formula, symmetry, theory, remark, result
Re(0001) on top of SrMoO4(001), -, ML-r2SCAN+rVV10, this method failed a lab check, interfacial work of separation 1.1 J/m2
a-La2O3/1L-WSe2 interface, -, ML-r2SCAN with hybrid band edges, a learned potential made the glass; this method failed a lab check, electron tunneling barrier 3.1 eV
KTaO3/SrSnO3 heterostructure on a (001) KTa0.5Nb0.5O3 substrate, -, an ML model of a dielectric-dependent hybrid with spin–orbit coupling, this method failed a lab check, electron barrier from KTaO3 into SrSnO3 0.3 eV
tetragonal La2HfBeB4Rh2N, "P4/mmm, tetragonal", ML-r2SCAN+rVV10, -, predicted band gap 0.0 eV